Machine-learning estimates, not calculations

| Crystal | Theory | Remark | Ideal work of separation [J/m^2] |
|---|---|---|---|
| Fm-3m Th(110)/R-3m Sr2NI(11-20) junction | surrogate r²SCAN+rVV10 | this method failed a lab check: work of separation | 1.23 |